Machine-learning estimates, not calculations

Calculations on trigonal CaCd2Sb2 (0001) with a hexagonal WC (10-10) overlayer with ML-predicted r2SCAN+rVV10 (remark: this method failed a lab check: work of separation) yield a work of separation W_sep of 1.31 J/m2.

With ML-predicted r2SCAN+rVV10, we obtain for cubic SrTiO3 (100) with a tetragonal Ta2B (101) overlayer (remark: this method failed a lab check: work of separation) a work of separation W_sep of 3 J/m2.

Calculations on I-42d CuGaS2(101) on R-3m RbLuSe2(10-14) with ML-predicted r2SCAN+rVV10 yield a work of separation W_sep of 0.6 J/m2.

With ML-predicted r2SCAN+rVV10, we obtain for Pnma SrNbO3(100) on R3m MoS2(0001) (remark: this method failed a lab check: work of separation) a work of separation W_sep of 1.11 J/m2.

With ML-predicted r2SCAN+rVV10, we obtain for C2/m NbTe2(20-1) on P-3m1 MgBr2(0001) (remark: this method failed a lab check: work of separation) a work of separation W_sep of 0.24 J/m2.

With ML-predicted r2SCAN+rVV10, we obtain for tetragonal PtS (101) with a MgCu2-type YPt2 (100) overlayer (remark: this method failed a lab check: work of separation) a work of separation W_sep of 2.62 J/m2.

Calculations on cubic NbO (100) with a CsCl-type TiTc (100) overlayer with ML-predicted r2SCAN+rVV10 yield a work of separation W_sep of 6.69 J/m2.

With ML-predicted r2SCAN+rVV10, we obtain for cubic ZrO2 (110) with a rhombohedral NaNO3 (10-11) overlayer a work of separation W_sep of 0.74 J/m2.

Calculations on Fd-3m LiZn(110) on P-3m1 Zr5Te6(11-20) with ML-predicted r2SCAN+rVV10 yield a work of separation W_sep of 1.47 J/m2.

With ML-predicted r2SCAN+rVV10, we obtain for In(101) on Sc-ended ScB2(0001) (aluminium diboride structure) (remark: this method has passed no lab check, and failed one on pairs that react) a work of separation W_sep of 2.34 J/m2.

With ML-predicted r2SCAN+rVV10, we obtain for cubic YB12 (100) with a body-centered cubic Nb (100) overlayer a work of separation W_sep of 5.02 J/m2.

Calculations on half-Heusler ZrCoBi (100) with a cubic ScPtSb (100) overlayer with ML-predicted r2SCAN+rVV10 yield a work of separation W_sep of 2.49 J/m2.

With ML-predicted r2SCAN+rVV10, we obtain for rhombohedral Cs2O (0001) with a MgCu2-type HfMo2 (100) overlayer (remark: this method failed a lab check: work of separation) a work of separation W_sep of 0.68 J/m2.

With ML-predicted r2SCAN+rVV10, we obtain for A15 Cr3Si (100) with a hexagonal Ho (0001) overlayer a work of separation W_sep of 3.72 J/m2.

Calculations on Fddd Ag2SeO4(001) on Fd-3m ZnGa2O4(111) with ML-predicted r2SCAN+rVV10 yield a work of separation W_sep of 1.57 J/m2.

With ML-predicted r2SCAN+rVV10, we obtain for zinc-blende BN (110) with a monoclinic CoGe (001) overlayer (remark: this method failed a lab check: work of separation) a work of separation W_sep of 1.73 J/m2.

Calculations on F-43m CdTe(110) on F-43m BeTe(110) with ML-predicted r2SCAN+rVV10 yield a work of separation W_sep of 0.15 J/m2.

Calculations on trigonal HfS2 (0001) with a hexagonal WS2 (0001) overlayer with ML-predicted r2SCAN+rVV10 yield a work of separation W_sep of 0.28 J/m2.

With ML-predicted r2SCAN+rVV10, we obtain for bcc Cr (110) with a rhombohedral Ni3S2 (21-31) overlayer a work of separation W_sep of 3.22 J/m2.

Calculations on I-42m Cu2HgGeS4(110) on Fm-3m NaCl(100) with ML-predicted r2SCAN+rVV10 yield a work of separation W_sep of 0.25 J/m2.

With ML-predicted r2SCAN+rVV10, we obtain for cubic BeS (100) with a cubic CsF (100) overlayer a work of separation W_sep of 1 J/m2.

Calculations on I4/mmm Ba2SnO4(001) on R-3m KTbS2(10-14) with ML-predicted r2SCAN+rVV10 yield a work of separation W_sep of 0.97 J/m2.

Calculations on orthorhombic CaB2O4 (001) with a cubic CuI (110) overlayer with ML-predicted r2SCAN+rVV10 yield a work of separation W_sep of 0.3 J/m2.

With ML-predicted r2SCAN+rVV10, we obtain for cubic Pd13Te3 (111) with an orthorhombic TiGe2 (010) overlayer a work of separation W_sep of 3.1 J/m2.

With ML-predicted r2SCAN+rVV10, we obtain for Cmcm BaPd(010) on R-3m NaErS2(0001) (remark: this method failed a lab check: work of separation) a work of separation W_sep of 0.8 J/m2.

Calculations on NaCl-type NaI (100) with a cubic Nb3Ge (100) overlayer with ML-predicted r2SCAN+rVV10 (remark: this method failed a lab check: work of separation) yield a work of separation W_sep of 0.61 J/m2.

Calculations on face-centered cubic Rh (100) with an orthorhombic LaRh (111) overlayer with ML-predicted r2SCAN+rVV10 yield a work of separation W_sep of 3.67 J/m2.

With ML-predicted r2SCAN+rVV10, we obtain for Fe2P-type Pd2Si (10-10) with a cubic YSb (100) overlayer a work of separation W_sep of 1.85 J/m2.

With ML-predicted r2SCAN+rVV10, we obtain for Be (0001) bonded to Mo2C (110) (ζ-Fe2N structure) (remark: this method has passed no lab check, and failed one on pairs that react) a work of separation W_sep of 3.89 J/m2.

Calculations on Pnma NiSi(001) on R-3c LaAlO3(10-14) with ML-predicted r2SCAN+rVV10 (remark: this method failed a lab check: work of separation) yield a work of separation W_sep of 1.58 J/m2.

With ML-predicted r2SCAN+rVV10, we obtain for Cr (110) bonded to Ga2O3 (100) (β-gallia structure) (remark: this method failed a lab check: a work of adhesion's change between two substrates) a work of separation W_sep of 1.43 J/m2.

Calculations on orthorhombic BiNbO4 (100) with an orthorhombic CaNb2O4 (010) overlayer with ML-predicted r2SCAN+rVV10 yield a work of separation W_sep of 1.71 J/m2.